A fitted model's guesses for known or invented materials (not simulated directly).

ML-r2SCAN+rVV10 run on Si8F8ClNO in Cc finished: electron effective mass m* = 2.0 m_0
ML-r²SCAN run on crystalline LuTiC2/amorphous HfO2 interface (remark: a learned potential made the glass; this method failed a lab check) finished: effective work function of the metal on the dielectric = 3.5 eV
ML-r²SCAN run on NaGe2Br5 in C2 finished: εs = 20
ML-r²SCAN run on Li3GeBO5 in P21/c finished: electronic contribution to the dielectric constant from r2SCAN = 2.7